NiScAlS4 (space group Cc), (100) surface, from the bulk band edges by ML-r2SCAN+rVV10 => E_vac − E_VBM 6.02 eV
rubidium thallium cobalt oxide (RbTlCoO3) (space group P-1, triclinic), (10-2) facet, from the bulk band edges by ML-DFT (r2SCAN) => E_vac − E_VBM 4.08 eV
pyrochlore Lu2Mn2O7, (110) facet, from the bulk band edges by ML-hybrid DFT (HSE06) => E_vac − E_VBM 6.64 eV
NiTi2O2(PO4)2 (space group P2_1/c, monoclinic), (10-1) facet, from the bulk band edges by ML-hybrid DFT (HSE06) => E_vac − E_VBM 8.80 eV